{"compound": "amorphous Sn41Zn34W20Ga5 oxide", "method": "ML-r2SCAN+rVV10", "remark": "a learned potential made the glass", "formation energy E_f [eV per atom]": -1.85}
{"compound": "amorphous Al47Ti35Si12La6 oxide", "method": "ML-r2SCAN+rVV10", "remark": "a learned potential made the glass", "formation energy E_f [eV per atom]": -3.25}
{"compound": "a-Ti–Sb–Te–Se (36 at.% Ti, 3 at.% Sb, 48 at.% Te and 13 at.% Se)", "method": "ML-r2SCAN+rVV10", "remark": "a learned potential made the glass", "formation energy E_f [eV per atom]": -0.56}
{"compound": "a-Ge–Sb–Te–Se (38 at.% Ge, 3 at.% Sb, 55 at.% Te and 4 at.% Se)", "method": "ML-r2SCAN+rVV10", "remark": "a learned potential made the glass", "formation energy E_f [eV per atom]": 0.04}
{"compound": "amorphous hafnium boron oxide (B/(Hf+B) = 0.11)", "method": "ML-r2SCAN+rVV10", "remark": "a learned potential made the glass", "formation energy E_f [eV per atom]": -3.62}
{"compound": "a-Ge-Ti-O (cation ratio Ge:Ti = 94:6)", "method": "ML-r2SCAN+rVV10", "remark": "a learned potential made the glass", "formation energy E_f [eV per atom]": -1.79}
{"compound": "a-SiPZnON (16.2 at.% Si, 15.2 at.% P, 3.1 at.% Zn, 49.8 at.% O and 15.7 at.% N)", "method": "ML-r2SCAN+rVV10", "remark": "a learned potential made the glass", "formation energy E_f [eV per atom]": -2.17}
{"compound": "amorphous Sb20Zr8Te65Se7", "method": "ML-r2SCAN+rVV10", "remark": "a learned potential made the glass", "formation energy E_f [eV per atom]": -0.11}